Approximate values from a learned model for possibly hypothetical materials (not calculations)

ZnCd2Ga6S12 (I4/mmm, #139) by ML-vdW-DF3-opt2 → ΔEf -0.62 eV atom⁻¹
Ga12Ge10Si34Se44 glass by ML-r2SCAN+rVV10 (remark: a learned potential made the glass) → E-modulus 44.5 GPa
Pm-3m BaMoO3(110) on I4mm Pb2ZrTiO6(100) [perovskite (110)] by ML-r2SCAN+rVV10 (remark: this method failed a lab check) → work of separation 2.85 J/m²
Sm5Ca2Tl (I4/mcm, #140) by ML-r2SCAN, quasi-harmonic to first order → r²SCAN orientation-averaged coefficient of linear thermal expansion at 300 K 14.3 ppm/°C
IrIn5 (I4/mcm, #140), migration of the Ir interstitial, path: the easiest by ML-r2SCAN on a learned potential's paths → Em 1.18 eV
RbNdP6Au2O20 (P2/c, #13) by ML-DFT (r2SCAN) → hole eff. mass 9.3 m₀
GaSb/amorphous HfxSn1−xO2 (x = 0.7) interface by ML-r2SCAN with hybrid band edges (remark: a learned potential made the glass; this method failed a lab check) → ΔEc (barrier for electrons) 1.14 eV
La4TaMn6Nb (F222) by ML-DFT (r2SCAN) → Drude plasma frequency 1.77 eV
C7H7NO2S (P4/mmm, #123) by ML-HSE06, on the structure from r2SCAN+U → ion-clamped dielectric constant 2.83
Sc7HfNb7O28(PtO4) (Fmm2, #42), (110)-oriented surface by ML-DFT (r2SCAN) → surface energy 1.18 J/m²
amorphous Zn54Si46 oxynitride with 22% N by ML-r2SCAN+rVV10 (remark: a learned potential made the glass) → dens. 3.88 g/cm³
Co21Ga2C6 (Fm-3m) by ML-DFT (r2SCAN) → average linear thermal expansion coefficient at 300 K 11.7 ppm/°C
AlN (0001)–NiGe interface by ML-DFT (r2SCAN) → interface energy 2.17 J/m²
ScZr3Pd4 (I4/mmm) by ML-DFT (r2SCAN) → room-temperature resistivity 44.6 micro-ohm cm
Cd (0001)/GaAs (111)A, lattice match 3 by ML-r2SCAN+rVV10 (remark: this method failed a lab check) → work of separation 0.92 J/m²
InO2 (C222, #21) by ML-r2SCAN+rVV10 → hole eff. mass 3.4 m₀